A fitted model's guesses for real and hypothetical materials (not simulated directly).

Calculations on Na4CuAuAs2 in C2/m, no. 12 (absolute temperature 300 K) with ML-r2SCAN yield a lattice thermal conductivity (c) of 1.55 W/(m K).
Calculations on Ca5P2Br2N6 in P-62c, no. 190 (absolute temperature 300 K) with ML-r2SCAN+rVV10 yield a lattice thermal conductivity (c) of 2.23 W/(m K).